At the ML-r²SCAN level, CuAlAgZn (F-43m) shows an ε″ (interband, 1.25 eV) of 4.01.

According to ML-r²SCAN, SrCo<sub>2</sub>Sn (P6<sub>3</sub>/mmc) has an ε″ (interband, 1.25 eV) of 12.8.